Estimated by a model fitted to DFT

crystal & method & remark & work of separation [J/m²] \\
\hline
Pm3̄m ScRh₃ (110)/Pm3̄m PrHg (110) & estimated r2SCAN+rVV10 & - & 3.83 \\
P42/mnm MoO2(100) on P63/mmc Nb2AlC(0001) & estimated r2SCAN+rVV10 & - & 3.61 \\
P6₃/mmc Co (0001)/R3̄ NiTiO₃ (0001) & estimated r2SCAN+rVV10 & this method failed a lab check: work of separation & 0.79 \\
Tl (0001) bonded to O-terminated PtCoO₂ (011̄1) & estimated r2SCAN+rVV10 & this method has passed no lab check, and failed one on pairs that react & 1.64 \\
Fm3̄m Rh₂P (100)/Pnnm CrB₄ (101) & estimated r2SCAN+rVV10 & - & 4.62 \\
P6₄22 TaSi₂ (0001)/C2/c Bi₂Se₃O₁₀ (100) & estimated r2SCAN+rVV10 & this method failed a lab check: work of separation & 2.36 \\
I4̄2d AgInTe₂ (001)/Fd3̄m Ge (100) & estimated r2SCAN+rVV10 & - & 1.14 \\
I4̄2d AgInTe₂ (110)/P2/c ScTaO₄ (110) & estimated r2SCAN+rVV10 & - & 0.48 \\
Sc (0001) bonded to corundum-type In₂O₃ (112̄0) & estimated r2SCAN+rVV10 & this method failed a lab check: a work of adhesion's change between two substrates & 5.75 \\
Fm-3m NbN(100) on Imm2 Cu2GeTe3(121) & estimated r2SCAN+rVV10 & - & 1.17 \\
Pa3̄ SrN₂O₆ (110)/F4̄3m ScPdSb (110) & estimated r2SCAN+rVV10 & - & 0.88 \\
Fd3̄m LaRu₂ (111)/Fddd RuAl₂ (001) & estimated r2SCAN+rVV10 & this method failed a lab check: work of separation & 2.49 \\